Source of all values: a machine-learned model estimating the named method's output, not calculations or measurements. Some random noise has been added.

For a system consisting of a single Nb interstitial and an interstitial Pd atom side by side in wurtzite ZnO (remark: all defects neutral), the ML-HSE06 defect-defect binding energy is about 2.1 eV.
For the Pd interstitial immediately neighbouring substitutional Bi on the S site in ZnS, the pair stabilization energy (energy saved by combining two neutral defects into a neutral complex) at the ML-HSE06 level of theory is 2.7 eV.
Next is Al at a site normally held by Ce with an interstitial Pd atom as its nearest neighbour in fluorite CeO2, where ML-HSE06 puts the association energy (energy released on pairing, with all species neutral) at about 3.7 eV.
Using ML-HSE06, we find that the binding energy (separated minus paired, all defects neutral) for In substituting for La directly beside an extra Ti atom between lattice sites in rhombohedral LaAlO3 is about 4.2 eV.
The neutral-pair binding energy (positive when the pair is more stable than its separate neutral parts) obtained with ML-HSE06 for the H-on-As substitution paired with an interstitial C atom at nearest-neighbour distance in BAs is 4.15 eV.
Method: ML-HSE06; property: neutral complex binding energy; structure: one Fe atom adsorbed on the sheet paired with Co at a site normally held by Mo at nearest-neighbour distance in monolayer MoSe2; value: 3.14 eV.
The short answer is that the ML-HSE06 association energy (energy released on pairing, with all species neutral) for substitutional Te on the O site with the Br_O substitutional defect as its nearest neighbour in La2O3 is -1.1 eV.
For a system consisting of one Ru atom in place of a host Y atom directly beside a vacancy on the Y sublattice in Y2O3, the ML-HSE06 neutral complex binding energy is 1.3 eV.
Note on C substituting for Te immediately neighbouring the Cl interstitial in zinc-blende CdTe: defect-pair binding energy (all species neutral, positive for attraction) with ML-HSE06 is 1.53 eV.
ML-HSE06 pair binding energy for S at a site normally held by N immediately neighbouring interstitial Hf in GaN (remark: all defects neutral): -0.3 eV.
Q: What is the ML-HSE06 defect-pair binding energy (all species neutral, positive for attraction) for a defect pair in HfZrO4 with an interstitial Mn atom next to one Se atom in place of a host O atom? A: -0.1 eV.
Modelling a single Au interstitial taken up by a single Te vacancy in CdTe (F-43m) with ML-HSE06, one finds that the neutral-pair binding energy (positive when the pair is more stable than its separate neutral parts) is about 2.4 eV.
The pair stabilization energy (energy saved by combining two neutral defects into a neutral complex) for the 1NN complex of a vacancy on the La sublattice with the Ru interstitial in hexagonal La2O3, according to ML-HSE06, is 6.1 eV.
Note on the As_O substitutional defect paired with the In-on-Si substitution at nearest-neighbour distance in Si2N2O: defect binding energy (pair and separate parts all uncharged, positive means bound) with ML-HSE06 is about 1.4 eV.
In ML-HSE06, the defect-pair binding energy associated with a single Ag interstitial immediately neighbouring the Cr-on-Si substitution in SiO2 (P3221) (remark: all defects neutral) is about 5.2 eV.
The ML-HSE06 result for the pair dissociation energy (energy needed to split the neutral pair into isolated neutral defects) of a pair of adjacent defects in bulk 2H-MoS2 comprising the Na_i defect and substitutional Te on the S site is 0.4 eV.
The pairing energy (isolated neutral defects minus neutral pair, positive if bound) obtained with ML-HSE06 for the O_i defect paired with Si occupying one N site at nearest-neighbour distance in bulk hexagonal BN is 3.5 eV.
ML-HSE06 predicts the binding energy (drop in energy from two distant neutral defects to one neutral pair) for zinc-blende ZnSe with interstitial W sitting right next to an extra Ti atom between lattice sites to be 2.36 eV.
